Estimates, from a fitted model

# ML-estimated energy gap [electron volts]; ML-estimated bulk modulus [GPa]; ML-estimated heat of formation [eV/at.]; ML-estimated total thermal conductivity [W/(m K)]
MoCl<sub>2</sub>O<sub>2</sub> is 2.82, 19, -1.48, 2.12
Rb3Bi0.75Sb1.25Br9 is 2.33, 14, -1.26, 0.286
Cs<sub>2</sub>CuSiSe<sub>4</sub> is 2.13, 18, -0.98, 0.61
Ag<sub>3</sub>AsSe<sub>2.1</sub>S<sub>0.9</sub> is 1.84, 27, -0.15, 0.250
Ti<sub>0.9</sub>Se<sub>0.1</sub>O<sub>2</sub> is 3.07, 160, -3.02, 3.34
RbCd<sub>4</sub>In<sub>5</sub>Se<sub>12</sub> is 1.70, 28, -0.73, 1.09
Tm<sub>0.6</sub>Bi<sub>1.4</sub>SeI<sub>2</sub>O<sub>11</sub> is 3.67, 53, -1.05, 0.88
La<sub>2</sub>MgVO<sub>6</sub> is 1.05, 150, -3.35, 3.03
CaNiSeO is 1.08, 60, -1.69, 3.32
KY<sub>0.5</sub>Lu<sub>0.5</sub>Se<sub>2</sub>O<sub>6</sub> (space group Pnma) is 4.98, 34, -2.01, 1.47
Zr<sub>2</sub>Ni(PO<sub>5</sub>)<sub>2</sub> is 4.56, 110, -2.92, 3.76
Ba<sub>6</sub>LaClO<sub>7</sub> is 4.29, 63, -3.03, 0.92
Ca<sub>1.5</sub>Mn<sub>0.5</sub>B<sub>5</sub>ClO<sub>9</sub> is 4.84, 90, -2.78, 3.61
Lu<sub>1.88</sub>Sm<sub>0.12</sub>O<sub>3</sub> (space group Ia-3) is 5.54, 160, -3.89, 7.3
Ba<sub>0.1</sub>Zn<sub>0.9</sub>S is 3.34, 68, -1.16, 2.43
TiRhSb is 1.44, 140, -0.88, 14.3